Surrogate-model predictions

When Pnma Mg2SiO4(100) on Pnma SrCaSi(100) is calculated with estimated r2SCAN+rVV10, the work of separation is 1.3 J/m².